Surrogate-model predictions

1. CaTi2O4(001) on Au(110): estimated r2SCAN+rVV10 work of separation 2 J/m²
2. Ti(10-10) on MgWO4(010): estimated r2SCAN+rVV10 (remark: this method failed a lab check: work of separation) work of separation 2.8 J/m²